Surrogate-model predictions

With ML-estimated r²SCAN+rVV10, we obtain for Pm-3m Ni3Ge(110) on R-3c GaF3(01-12) (remark: this method failed a lab check: work of separation) a separation work of 0.9 J m-2.